Estimates, from a fitted model

Columns: ML-estimated energy of formation [eV/atom]; ML-estimated polycrystalline shear modulus [gigapascals]; ML-estimated Debye temperature [kelvin]; ML-estimated thermal conductivity [W m⁻¹ K⁻¹]
SrAs₆ (Fddd) = -0.34 19 219 1.6
ScF₂ (Fm3̄m) = -3.69 41 473 9
HfP₂O₇ = -2.98 53 485 6.8
HfGe₃ = -0.43 70 356 22
KLuF₄ = -3.97 25 299 3.0
NH₄Al(CrO₄)₂ = -1.71 48 578 2.9
AsF₃ = -2.19 7.0 186 1.3
Ni₃N₂ = 0.03 80 458 29
Gd₂MgZrO₆ (P2₁/c) = -3.68 90 481 3.0
Hf₂N₂Te (P6₃/mmc) = -1.65 72 325 7.2
LiPr₄In₉S₂₀ = -1.29 27 267 1.1
Na₂Si₂Se₅ = -0.89 9 184 1.1
TiSiBr₂ = -1.08 19 231 2.0
Co₀.₄₃Ni₀.₅₇S₀.₈₉ = -0.51 50 377 7.9
As₃B₁₈O₈ = -1.10 90 723 22
BeAu₂I₈ = -0.19 6.1 103 0.58
Sr₆Al₇O₁₆ = -3.39 47 454 2.8
Zr0.12Ge0.88O1.2 = -1.78 30 334 2.3
Ca₂O₅P₂ (P2₁/c) = -2.86 31 441 2.8
Cs₀.₄₇₅Rb₀.₀₂₅NiO₂ = -1.21 27 284 2.9
Na₃Sn = -0.24 10 227 2.5
WSeO5 = -1.60 26 276 2.1
Hf₀.₅₃Y₀.₄₇O₁.₉₂₅ (Fm3̄m) = -3.86 100 506 2.3
In₂CuNiCF₆ = -1.80 22 263 1.4